Estimates, from a fitted model

Columns: ML-estimated elastic constant C12 [GPa]; ML-estimated melting temperature [K]; ML-estimated θ_D [K]; ML-estimated volume per atom [Å³]; ML-estimated formation enthalpy [eV/at.]
Cd2Ge: 38.1 711 230 22.7 0.01
Ga1.96Mo0.04O3: 137 2008 560 10.48 -2.25
fluorine (F): 3.57 78.0 160 15.15 -0.22
In1 O4: 65 959 370 12.73 -0.81
zirconium tetrabromide (ZrBr4): 7.0 593 130 33.3 -1.58
Ca2.97Mg0.03Fe1.96Al0.04Si3O12: 89 1809 720 10.95 -2.99
Cs1 F10 Sm3: 40.4 1346 300 15.63 -4.21
As1 Ca1 In1 Mn1 Sb2: 37.2 1084 210 25.4 -0.55
Ru0.8Ni0.2: 190 2074 490 13.12 0.04
Fe3 Rh1: 144 1643 370 12.90 -0.08
Mg1 Sn1 (Pm-3m, No. 221): 32.7 798 220 24.1 -0.21
Ga13 N2: 42.8 577 290 18.13 -0.07
Al4 Ge3: 41.0 871 380 20.2 -0.08
ordered Cs0.5Rb0.5Cl (Fm-3m, No. 225): 7.1 917 150 37.4 -2.26
Ni2.99Pd0.05Al0.88Ta0.08: 152 1537 460 11.50 -0.41
K0.98Rb0.02: 3.06 339 87 75.5 -0.01